All results below come from a machine-learned surrogate that estimates what the named method would give; none is a calculation or measurement. Some random noise has been added.

The ML-predicted r2SCAN prediction for the relaxed film-substrate work of separation of Ag(111) in contact with C-ended WC(0001) (tungsten carbide structure) across an interface containing C at a dose of 7.8e14 cm^-2 (remark: not checked against measurements) is about 0.4 J/m².
Entry for the interface between Cd(0001) and BaWO4(001) (scheelite structure) containing 7.9 atoms of O per square nanometre (remark: this method failed a lab check: a work of adhesion's change between two substrates): ML-predicted r2SCAN+rVV10 work of separation (relaxed separated slabs minus the joined interface, per unit area, with the impurity on its preferred side) = 0.9 J/m2.
For the interfacial work of separation for the In(101)/4H-type SiC(11-20) junction incorporating Al at a coverage of 1.08 ML (remark: this method failed its lab check), the ML-predicted r2SCAN+rVV10 value is about 1.5 J/m².
Modelling the Ni(001)/Al2O3(11-20) (corundum structure) stack with 12.6 atoms/nm² of C between the layers (remark: not checked against measurements) with ML-predicted r2SCAN, one finds that the relaxed interfacial work of separation is 0.07 J/m².
The separation energy per unit area (after relaxation, impurity kept on the side that minimizes the energy) for Al3Sc(111) deposited over Mg at a dose of 8.0e14 cm^-2 on CrB-type NbB(010) (remark: not checked against measurements), according to ML-predicted r2SCAN, is 1.6 J/m2.
If ML-predicted r2SCAN+rVV10 is used for Ta2B(101) (CuAl2 structure) covered first with H at 1/3 monolayer coverage and then with W(110) (remark: this method has passed no lab check, and failed one on pairs that react), the resulting relaxed work of separation is 4.4 J/m2.
At the ML-predicted r2SCAN level, the relaxed separation work for a layer of Rh(001) on a substrate of ThO2(111) (fluorite structure) with 4.6 F atoms per square nanometre sandwiched between them (remark: not checked against measurements) is 1.0 J/m2.
The relaxed work of adhesion that ML-predicted r2SCAN+rVV10 assigns to an overlayer of Au(111) on scheelite-type BaWO4(001) with 1.1e15 atoms/cm² of Si at the buried interface (remark: this method failed a lab check: a work of adhesion's change between two substrates) is about 0.5 J/m².
